Compound  Symmetry  Method  Width of hyperbolic range [eV]
monoclinic Mn1 O1 Se1 Te1  Cm  ML-r2SCAN  0.600
rhombohedral Al1 Ca6 Zn2  R3̄m  ML-r2SCAN  0.000
SrBiSi  Cmcm  ML-r2SCAN  0.357
monoclinic Ca3 Pt3 Zn1  P2₁/m  ML-r2SCAN  0.000